Properties predicted by machine learning for materials that may not exist (not first-principles results).

ML-HSE06+SOC run on Ga0.8125Al0.1875N/In0.25Al0.375Ga0.375N, pseudomorphic on AlN(0001) (remark: this method failed a lab check) finished: Ev(Al0.1875Ga0.8125N) - Ev(In0.25Al0.375Ga0.375N) = -0.23 eV
ML-HSE06+SOC run on Al0.75In0.25P/Al0.75Ga0.25As0.9375P0.0625, pseudomorphic on GaAs(110) (remark: this method failed a lab check) finished: Ev(In0.25Al0.75P) - Ev(Al0.75Ga0.25As0.9375P0.0625) = -0.40 eV
ML-HSE06+SOC run on In0.4375Al0.5625As0.875P0.125/Al0.3125Ga0.6875P0.6875Sb0.3125, pseudomorphic on In0.375Ga0.625As(001) (remark: this method failed a lab check) finished: Ev(In0.4375Al0.5625As0.875P0.125) - Ev(Al0.3125Ga0.6875P0.6875Sb0.3125) = -0.45 eV
ML-HSE06+SOC run on In0.875Ga0.125As/In0.3125Al0.6875As0.5625Sb0.4375 on In0.25Al0.75As(001) (remark: this method failed a lab check) finished: Ev(In0.875Ga0.125As) - Ev(In0.3125Al0.6875As0.5625Sb0.4375) = -0.12 eV
ML-HSE06+SOC run on Zn0.4375Hg0.5625S/Ga0.625In0.375P, pseudomorphic on In0.625Al0.375As(001) (remark: this method failed a lab check) finished: Ev(Hg0.5625Zn0.4375S) - Ev(In0.375Ga0.625P) = -0.50 eV
ML-HSE06+SOC run on Cd0.0625Mg0.9375Se0.5Te0.5/Al0.1875In0.8125As, pseudomorphic on AlSb(001) (remark: this method failed a lab check) finished: Ev(Cd0.0625Mg0.9375Se0.5Te0.5) - Ev(In0.8125Al0.1875As) = -1.00 eV
ML-HSE06+SOC run on Ga0.6875Al0.3125P/In0.875Ga0.125As0.125P0.875, pseudomorphic on GaAs(001) (remark: this method failed a lab check) finished: Ev(Al0.3125Ga0.6875P) - Ev(In0.875Ga0.125As0.125P0.875) = -0.23 eV
ML-HSE06+SOC run on magnesium selenide/Mg0.125Cd0.875S, pseudomorphic on Zn0.5Cd0.5Te(001) (remark: this method failed a lab check) finished: Ev(MgSe) - Ev(Cd0.875Mg0.125S) = -0.23 eV
ML-HSE06+SOC run on In0.0625Al0.9375As0.1875Sb0.8125/indium arsenide, pseudomorphic on InAs(001) (remark: this method failed a lab check) finished: Ev(In0.0625Al0.9375As0.1875Sb0.8125) - Ev(InAs) = 0.16 eV
ML-HSE06+SOC run on Ga0.375Al0.625Sb/Al0.4375Ga0.5625As0.25Sb0.75, pseudomorphic on In0.1875Al0.8125Sb(001) (remark: this method failed a lab check) finished: Ev(Al0.625Ga0.375Sb) - Ev(Al0.4375Ga0.5625As0.25Sb0.75) = -0.10 eV
ML-HSE06+SOC run on Ge0.53125Si0.46875/Al0.8125Ga0.1875N, pseudomorphic on Si0.5Ge0.5(110) (remark: this method failed a lab check) finished: Ev(Si0.46875Ge0.53125) - Ev(Ga0.1875Al0.8125N) = 1.82 eV
ML-HSE06+SOC run on AlSb0.3125As0.6875/Ga0.75Al0.25P, pseudomorphic on In0.375Ga0.625As(001) (remark: this method failed a lab check) finished: Ev(AlAs0.6875Sb0.3125) - Ev(Al0.25Ga0.75P) = 0.13 eV
ML-HSE06+SOC run on Ga0.3125In0.6875As/Zn0.6875Hg0.3125Se, pseudomorphic on InP(001) (remark: this method failed a lab check) finished: Ev(In0.6875Ga0.3125As) - Ev(Hg0.3125Zn0.6875Se) = 0.56 eV
ML-HSE06+SOC run on GaP0.125As0.875/indium phosphide, pseudomorphic on InP(001) (remark: this method failed a lab check) finished: Ev(GaAs0.875P0.125) - Ev(InP) = 0.59 eV
ML-HSE06+SOC run on ZnTe0.875S0.125/Al0.6875In0.3125As, pseudomorphic on GaAs(001) (remark: this method failed a lab check) finished: Ev(ZnS0.125Te0.875) - Ev(In0.3125Al0.6875As) = 0.42 eV
ML-HSE06+SOC run on In0.1875Al0.125Ga0.6875As0.625P0.375/In0.5Al0.4375Ga0.0625As, pseudomorphic on GaAs(001) (remark: this method failed a lab check) finished: Ev(In0.1875Al0.125Ga0.6875As0.625P0.375) - Ev(In0.5Al0.4375Ga0.0625As) = -0.13 eV
ML-HSE06+SOC run on InP0.5625As0.4375/AlSb0.6875P0.3125, pseudomorphic on InP(001) (remark: this method failed a lab check) finished: Ev(InAs0.4375P0.5625) - Ev(AlP0.3125Sb0.6875) = -0.29 eV
ML-HSE06+SOC run on gallium antimonide/GaSb0.875As0.125, pseudomorphic on InAs0.625P0.375(001) (remark: this method failed a lab check) finished: Ev(GaSb) - Ev(GaAs0.125Sb0.875) = 0.10 eV
ML-HSE06+SOC run on In0.9375Al0.0625As0.9375Sb0.0625/AlSb on Al0.6875Ga0.3125Sb(001) (remark: this method failed a lab check) finished: Ev(In0.9375Al0.0625As0.9375Sb0.0625) - Ev(AlSb) = -0.10 eV
ML-HSE06+SOC run on gallium arsenide/GaSb0.25As0.75, pseudomorphic on In0.625Ga0.375As0.4375P0.5625(110) (remark: this method failed a lab check) finished: Ev(GaAs) - Ev(GaAs0.75Sb0.25) = -0.18 eV
ML-HSE06+SOC run on In0.25Al0.1875Ga0.5625As/In0.25Al0.75As0.6875Sb0.3125, pseudomorphic on GaAs(001) (remark: this method failed a lab check) finished: Ev(In0.25Al0.1875Ga0.5625As) - Ev(In0.25Al0.75As0.6875Sb0.3125) = -0.27 eV
ML-HSE06+SOC run on CdTe0.25S0.75/CdTe0.375S0.625, pseudomorphic on GaSb(001) (remark: this method failed a lab check) finished: Ev(CdS0.75Te0.25) - Ev(CdS0.625Te0.375) = -0.19 eV
ML-HSE06+SOC run on ZnTe0.75Se0.25/In0.5625Al0.0625Ga0.375As0.5Sb0.5, pseudomorphic on Si(110) (remark: this method failed a lab check) finished: Ev(ZnSe0.25Te0.75) - Ev(In0.5625Al0.0625Ga0.375As0.5Sb0.5) = -0.73 eV
ML-HSE06+SOC run on In0.5625Al0.4375As0.1875P0.8125/Ga0.5In0.5As, pseudomorphic on InAs0.625P0.375(001) (remark: this method failed a lab check) finished: Ev(In0.5625Al0.4375As0.1875P0.8125) - Ev(In0.5Ga0.5As) = -0.41 eV